Surrogate-model predictions

At the ML-predicted r²SCAN level, diffusion of the Ni_Si-V_Si complex in 3C-silicon carbide (F-43m) (q=-1) shows a migration barrier of 3.7 eV.
At the ML-estimated r²SCAN level, Al_i diffusion in rhombohedral lithium tantalate (R3c) (q=+1) shows a migration barrier of 1.52 eV.
According to ML-estimated HSE, Ge migration by the interstitial mechanism in LaAlO3 (R-3c) (rhombohedral, charge +4) has a migration barrier of 1.84 eV.
According to estimated HSE, As migration by the interstitial mechanism in GaP (F-43m) (zinc-blende, charge +1) has a migration barrier of 0.65 eV.